Machine-learning estimates for known or invented materials:

* K$_3$Nb(O$_2$)$_4$ (potassium tetraperoxoniobate(V)) (I$\bar{4}$2m), (001) surface plane: ML-r2SCAN surface energy σ 0.39 J m⁻²
* amorphous Ta65H21Co6N8 at 2.464 g/cm³: ML-r²SCAN+rVV10 (remark: a learned potential made the glass) E-modulus 212 GPa
* Sr$_2$Ta$_3$As$_5$PtRh$_6$ (Pm): ML-r2SCAN predicted band-gap energy 0.00 eV
* (001)-oriented Ba$_2$CrN$_3$ surface (P$\bar{1}$), from the bulk band edges: ML-HSE06 ionisation energy 2.98 eV
* AgZnCr$_4$Se$_8$ (F$\bar{4}$3m): ML-r2SCAN (remark: without LO-TO splitting) maximum zone-center phonon frequency (no LO-TO splitting) 277 cm⁻¹
* La$_6$Be$_3$Ru$_2$Pt$_3$O$_{23}$ (C2/c): ML-r2SCAN optical dielectric constant calculated with r2SCAN 6.81
* ZrB$_{12}$/Cd$_2$SeTe (110) metal-semiconductor junction: ML-r²SCAN with HSE06 band edges (remark: this method failed a lab check) n-type SBH -0.24 eV
* high-temperature monoclinic bismuth orthophosphate, Sb incorporated on the O sublattice (SbO): ML-HSE06 (remark: further charges may be stable) (−1/0) defect level above the top of the valence band 2.97 eV
* YTl2Al (Cmcm), (010) surface: ML-r2SCAN E$_{ads}$ of NH$_3$ (r2SCAN) -0.71 eV
* NiRu$_2$B$_2$ (P4/mbm): ML-r2SCAN (remark: without LO-TO splitting) maximum zone-center phonon frequency (no LO-TO splitting) 662 cm⁻¹
* Y$_2$ScInN$_4$ (Pmmn): ML-r2SCAN bulk modulus B 165 GPa
* AlPd on amorphous HfO2 with 4.5 O/nm² between them: ML-r2SCAN (remark: a learned potential made the glass; this method failed a lab check) effective metal work function 4.14 eV